Estimates for ideal, clean interfaces

ML-r2SCAN+rVV10 predicts that NiAl(110) on rutile-type SiO₂(100) (remark: this method failed a lab check: a work of adhesion's change between two substrates) has an interfacial work of separation of 0.3 J/m². ML-r2SCAN+rVV10 predicts that a film of orthorhombic Ru₂Si(001) on hexagonal NiAs(101̄1) has an interfacial work of separation of 3.3 J/m². ML-r2SCAN+rVV10 gives a film of orthorhombic FeAl₆(001) on D019 Ti₃Al(101̄0) an interfacial work of separation of 3.8 J/m². ML-r2SCAN+rVV10 predicts that Pnnm OsP2(010) on Cmc21 Cs2S3(110) has an interfacial work of separation of 0.6 J/m². ML-r2SCAN+rVV10 gives a film of FeB-type TiB(210) on body-centered cubic Li(110) an interfacial work of separation of 1.8 J/m². ML-r2SCAN+rVV10 gives a film of cubic SiGe(110) on orthorhombic PtO₂(010) an interfacial work of separation of 3.3 J/m². ML-r2SCAN+rVV10 gives Fm-3m Au(110) on R-3 SbI3(10-11) (remark: this method failed a lab check: work of separation) an interfacial work of separation of 0.9 J/m². ML-r2SCAN+rVV10 predicts that C2/m Pt3Si(11-1) on I41/amd Sn(110) has an interfacial work of separation of 2.4 J/m². ML-r2SCAN+rVV10 predicts that Pnma ThSe2(001) on C2/c BiO2(11-1) has an interfacial work of separation of 1.5 J/m². ML-r2SCAN+rVV10 gives Pm-3n V3Sb(100) on Fm-3m HfO2(110) (remark: this method failed a lab check: work of separation) an interfacial work of separation of 1.9 J/m². ML-r2SCAN+rVV10 gives a film of B2 PrCd(110) on face-centered cubic Au(100) an interfacial work of separation of 2.8 J/m². ML-r2SCAN+rVV10 gives I4/mmm Y2BiO2(001) on I41/amd HfSiO4(101) (remark: this method failed a lab check: work of separation) an interfacial work of separation of 1.6 J/m². ML-r2SCAN+rVV10 gives Pm-3m NdCd(110) on Pnma Ni2Si(100) an interfacial work of separation of 3.1 J/m². ML-r2SCAN+rVV10 predicts that a film of CuAu-type NbIr(100) on orthorhombic perovskite SrNbO₃(010) has an interfacial work of separation of 3.5 J/m². ML-r2SCAN+rVV10 gives F-43m CuBr(110) on P4/nmm ThOTe(001) an interfacial work of separation of 0.2 J/m². ML-r2SCAN+rVV10 gives a film of hexagonal Sc₅Ge₃(101̄0) on hexagonal Re(101̄0) an interfacial work of separation of 4 J/m².